Neural-network predictions for possibly hypothetical materials (not first-principles results).

With ML-r2SCAN meta-GGA, we obtain for amorphous Sc55Zr45 (remark: a learned potential made the glass) a density ρ of 4.66 g cm⁻³.

With ML-r2SCAN meta-GGA, we obtain for a neutral Sr vacancy in orthorhombic Sr$_2$NiIr$_2$Ga in Cmcm (μ_Sr at the Sr-rich limit) a formation enthalpy of 2.32 eV.